Estimates, from a fitted model

For each compound: ML-estimated band gap [eV]; ML-estimated ion-clamped dielectric constant; ML-estimated Debye characteristic temperature [K]; ML-estimated static dielectric constant; ML-estimated volume modulus [gigapascals]
Ge<sub>0.43</sub>TePb<sub>0.57</sub> is 0.49 20 150 45.0 31.9
Nb<sub>4.8</sub>Ta<sub>1.2</sub>HI<sub>11</sub> is 0.83 7.0 140 8.8 25.4
HfSe0.2S2.8 is 1.99 6.8 250 10.8 47.8
K<sub>3</sub>Sb<sub>2</sub>I<sub>2.25</sub>F<sub>6.75</sub> (P-3m1) is 3.21 3.1 170 12.6 18.8
SrAlAuO3F2 is 2.69 3.2 340 8.7 89
Li<sub>0.5</sub>Zn<sub>0.33</sub>Ga<sub>0.67</sub>Ge<sub>1.5</sub>N<sub>3</sub> is 3.39 4.8 600 9.8 155
Ag<sub>11</sub>Cs<sub>3</sub>Se<sub>16</sub> is 1.19 7.5 140 12.0 26.4
LuAlSe3 is 2.56 5.8 200 11.0 38.8
Ba2LaInTe5 is 1.43 7.4 170 16.5 32.0
WCa<sub>2</sub>O<sub>5</sub> is 3.91 4.0 430 17.2 105
Cs<sub>0.99</sub>Na<sub>0.01</sub>K<sub>2</sub>Sb is 1.07 6.5 150 14.1 15.0
AlSc<sub>4</sub>SbS<sub>9</sub> (Aea2) is 1.85 7.2 340 19.9 67
Si4B4Ru (P1) is 1.65 12 780 17.7 190
Ca<sub>0.92</sub>Zn<sub>0.08</sub>Se is 3.73 5.1 300 10.6 52
Sc<sub>2</sub>K<sub>2</sub>As<sub>2</sub>Se<sub>7</sub> is 1.56 6.6 190 14.9 26.4
KBi<sub>0.95</sub>Sb<sub>0.05</sub>S<sub>2</sub> is 1.27 8.0 220 46.2 38.0
Bi<sub>1.67</sub>Sb<sub>0.33</sub>Te<sub>1.7</sub>Se<sub>1.3</sub> is 0.21 31 170 131 42.8
AlTlP<sub>2</sub>Se<sub>6</sub> is 2.20 7.0 150 13.7 22.3
ErEuS<sub>3</sub> is 1.58 7.2 260 15.9 77
ZrAgNaS<sub>3</sub> is 1.91 6.9 240 25.1 47.4
Ag<sub>2</sub>SnTe<sub>3</sub> is 0.23 14 140 15.0 36.0
BaCa<sub>0.92</sub>Sr<sub>0.08</sub>MgSb<sub>2</sub> is 0.90 9 230 16.7 35.2
GeSe<sub>0.25</sub>S<sub>0.75</sub> is 1.46 12 250 20.8 38.3
Na<sub>2.07</sub>YAg<sub>0.928</sub>S<sub>0.24</sub>Cl<sub>5.76</sub> is 4.10 2.9 210 7.9 25.5